Estimated by a model fitted to DFT

AgCd2GaS4(100)/hexagonal MoS2(0001) by ML-estimated r2SCAN+rVV10 -> W_sep 0.3 J m-2
Co2Al9(101)/Zr(10-11) by ML-estimated r2SCAN+rVV10 -> W_sep 3.6 J m-2
NbAs(101)/KTbS2(0001) by ML-estimated r2SCAN+rVV10 (remark: this method failed a lab check: work of separation) -> W_sep 0.3 J m-2
Rh2O3(001)/AlInAs2(100) [zincblende (110)] by ML-estimated r2SCAN+rVV10 -> W_sep 2.2 J m-2
PtGe2(110)/Si(100) by ML-estimated r2SCAN+rVV10 (remark: this method failed a lab check: work of separation) -> W_sep 1.9 J m-2
Co2MnSi(110)/Co2FeAl(110) by ML-estimated r2SCAN+rVV10 -> W_sep 5.6 J m-2
PrH2(110)/AlB2-type YSi2(10-11) by ML-estimated r2SCAN+rVV10 -> W_sep 1.5 J m-2
Bi2Al4O9(100)/BaSrTi2O6(100) [perovskite (110)] by ML-estimated r2SCAN+rVV10 -> W_sep 1 J m-2